A fitted model's guesses for known or invented materials (not first-principles results).

* ZnGeAsP (I212121): ML-r2SCAN, quasi-harmonic to first order mean linear thermal expansion at 300 K by r2SCAN 6.7 10⁻⁶/K
* AlTaO3(TeO3) (P-1): ML-r²SCAN hole mass 2.81 m_e
* AgTaO3/K0.5Ag0.5NbO3 on SrTiO3(001): an ML model of a dielectric-dependent hybrid with spin–orbit coupling (remark: this method failed a lab check) electron barrier from the first layer into the second -0.79 eV
* crystalline Hf3ScC4 on amorphous HfO2: ML-r²SCAN (remark: a learned potential made the glass; this method failed a lab check) effective work function 3.65 eV
* ScSnF7 (P21): ML-r2SCAN0 static dielectric constant 6.7
* Al<sub>6</sub>Zn<sub>10</sub>Ag<sub>3</sub>As<sub>7</sub>S<sub>26</sub> (No. 119): ML-HSEsol electronic permittivity 5.89
* Ru<sub>3</sub>GeAl<sub>4</sub> (No. 139): ML-r²SCAN shear modulus 105 GPa
* RbNa11BiNb3O16 (C2), (110) surface: ML-r²SCAN surface energy 0.63 J/m²